Rough figures, taken from calculations and perturbed at random

Compound & Space group & System & Functional & Remark & Result \\
\hline
monoclinic HfO2 & P21/c & first-neighbour pair formed by Zr at a site normally held by Hf and Al on the Hf sublattice & approximate HSE06 & the host may rearrange around Al_Hf–Zr_Hf(+1); the host may rearrange around Al_Hf(+1) & pair binding energy at total charge +1 -0.19 eV \\
4H-SiC & P63mc & nearest-neighbor pair of a beryllium atom occupying a silicon site and boron substituting for silicon & approximate HSE06 & - & binding energy (positive if they attract) (B_Si(-1) + Be_Si(-1) → B_Si–Be_Si(-2)) 0.08 eV \\